ML estimates for real and hypothetical materials

We ran ML-r2SCAN on EuPd2(SO4)4 [C2/m] (remark: without LO-TO splitting) and found that its highest Γ-point phonon frequency is 1265 cm^-1. When a PtZn electrode on ZrO2 is calculated with ML-r2SCAN (remark: a learned potential made the glass; this method failed a lab check), the effective workfunction Φ_eff is 4.26 eV. We ran ML-r²SCAN+rVV10 on CsBaLiAc2S5 [I-42d] (at 300 K) and found that its isotope-pure lattice thermal conductivity (LTC) is 1.70 W/m-K. When BaAl2IrS6 [P1] is calculated with ML-r2SCAN, the m_h* is 3.6 m₀. We ran ML-r2SCAN on Li14Ga8Co3Pd2Pt21 [P3m1] and found that its bulk modulus K is 144 GPa. We ran ML-r²SCAN+rVV10 on the RuP2(101)/HfS2(0001) interface (remark: this method failed a lab check) and found that its separation work is 0.66 J/m². We ran ML-r²SCAN with HSE06 band edges on the point defect S_O in Th3ZrO8 [R-3m] (in the growth that favours it most) (remark: further charges may be stable) and found that its formation energy ΔE_f with the Fermi level at the center of the bandgap is 2.11 eV. We ran ML-r2SCAN on a dilute Sn solute in Zr [P63/mmc] and found that its heat of solution with respect to the pure elemental solute is -1.29 eV. We ran ML-HSE06 on the point defect V_Po in Na10Po4O13 [P-1] (remark: further charges may be stable) and found that its acceptor level (0/−) above E_v is 1.58 eV. We ran ML-r²SCAN with hybrid band edges on Al0.6Zr0.4O1.7/1L MoS2 (remark: a learned potential made the glass; this method failed a lab check) and found that its CBO (Al0.6Zr0.4O1.7 − MoS2) is 2.16 eV. When a neutral N vacancy in RbHf4N5 [P-6m2] (N-rich) is calculated with ML-r2SCAN, the energy of formation is 3.83 eV. When CsMo3O8 [P-3m1] is calculated with ML-r²SCAN+U and HSE06, the ε(0) is 8.0. When CrRh6Pd [P4/mmm] is calculated with ML-r2SCAN, the formation energy is -0.03 eV atom⁻¹. When Ti4Sn3Sb5 [P-42m] is calculated with ML-r2SCAN, the predicted band gap is 0.00 eV. We ran ML-r²SCAN+rVV10 with HSE06 band edges on Ba2ZnN2(001) covered by Ta5B6(010) (remark: this method failed a lab check) and found that its n-SBH is 0.59 eV. We ran ML-r²SCAN+D3 on amorphous As44Ge15Ga5S23Te13 (remark: a learned potential made the glass) and found that its per-atom formation energy is -0.05 eV atom⁻¹. We ran ML-r²SCAN+rVV10 on the Sn(100)/Fe(110) interface (remark: this method failed a lab check) and found that its separation work is 2.63 J/m². We ran ML-r²SCAN+U and HSE06 on Sr8Y3TaMnW3O24 [R-3m] and found that its ε(0) is 31.2. When the HfMo2(100)/Sr3SnO(110) interface is calculated with ML-r²SCAN+rVV10 (remark: this method failed a lab check), the separation work is 1.67 J/m². We ran ML-r2SCAN on AgPaVS4 [Imma] and found that its formation energy is -1.31 eV atom⁻¹. When the Si3Ge(112) [diamond structure (110)]/RuP2(101) interface, fit 2 is calculated with ML-r²SCAN+rVV10 (remark: this method failed a lab check), the separation work is 2.55 J/m². When the neutral point defect V_Cl in C15H15Cl2N3O4 [P-1] (Cl-rich) is calculated with ML-r²SCAN+rVV10, the energy of formation is 2.36 eV. We ran ML-r²SCAN with HSE06 band edges on the point defect Br_O in MgHf2O5 [Cmcm] (in the growth that favours it most) (remark: further charges may be stable) and found that its formation energy ΔE_f with the Fermi level at the center of the bandgap is 0.21 eV. When HoAuMn [Pnma] is calculated with ML-r2SCAN, the electron-phonon resistivity at 300 K is 78 μΩ-cm. When RbCeAuTe3 [Cmcm] is calculated with ML-r²SCAN+rVV10, the predicted band gap is 0.48 eV. When amorphous Zr-Ba-La-Hf-O-N (cation ratio Zr:Ba:La:Hf = 66:21:9:4, N/(N+O) = 0.17) is calculated with ML-r²SCAN+rVV10 (remark: a learned potential made the glass), the energy of formation ΔE_f is -3.24 eV atom⁻¹. We ran ML-r²SCAN+rVV10 on amorphous Ga–S (23 at.% Ga and 77 at.% S) (remark: a learned potential made the glass) and found that its Young's modulus is 19.3 GPa. We ran ML-LDA on a SrCa2Be2ZnSi3(001) slab [Cmcm] and found that its workfunction is 2.04 eV. When the (211) surface of YbPb3 [Pm-3m] is calculated with ML-r2SCAN, the workfunction is 3.67 eV. We ran ML-r2SCAN on a Co2Ru3Ga2(100) slab [P-1] and found that its surface formation energy is 1.94 J/m². We ran ML-r²SCAN with HSE06 band edges on the point defect Sr_i in CaSr3(CO3)4 [I-4m2] (in the growth that favours it most) (remark: further charges may be stable) and found that its formation energy ΔE_f with the Fermi level at the center of the bandgap is 4.17 eV. When Ga0.8125In0.1875As/InP0.875As0.125 on a (001) InAs substrate is calculated with ML-HSE06+SOC (remark: this method failed a lab check), the VBO (In0.1875Ga0.8125As − InAs0.125P0.875) is 0.48 eV.